ZnSnP2 (space group I-42d), C on P's site, in the growth that favours it most by ML-r2SCAN with HSE06 band edges (remark: further charges may be stable) → formation energy with Fermi level in mid gap 2.25 eV
vanadium pentasulfide (space group C2/m, #12), Co_V by an ML model of the study of a defect (r2SCAN+rVV10, against HSE06's band edges) (remark: further charges may be stable) → defect's formation energy in mid-gap, under the growth that favours it 1.41 eV
Ca4YAsS4 (space group Immm, #71), F_S by an ML model of the study of a defect (r2SCAN, against HSE06's band edges) (remark: further charges may be stable) → defect's formation energy in mid-gap, under the growth that favours it 0.15 eV
lanthanum disilicate (space group P-1, #2), Y_Si, at the allowed chemical potentials that minimize its formation energy by ML-r2SCAN with HSE06 band edges (remark: further charges may be stable) → formation energy with Fermi level in mid gap 1.11 eV